A fitted model's guesses (not simulated directly):

Ba3YB9O18 (space group P63/m) by ML-HSE => predicted energy band gap 7.05 eV
AgSrGaF6 (space group P312) by ML-HSE => predicted energy band gap 4.74 eV
Al2Ga4TeO12 (space group Cm) by ML-DD-RSH-CAM with spin-orbit coupling => predicted energy band gap 5.85 eV
BaSn2S3 (space group C2/c) by ML-HSE => predicted energy band gap 1.57 eV
GdZnB5O10 (space group P21/c) by ML-HSE => predicted energy band gap 6.96 eV
Rb3NbO4 (space group I-42m) by ML-DD-RSH-CAM with spin-orbit coupling => predicted energy band gap 7.55 eV
Zn3Ga4Ni3O10F4 (space group Immm) by ML-G0W0 with spin-orbit coupling => predicted energy band gap 3.57 eV
K6OTe2 (space group P-3m1) by ML-HSE => predicted energy band gap 2.67 eV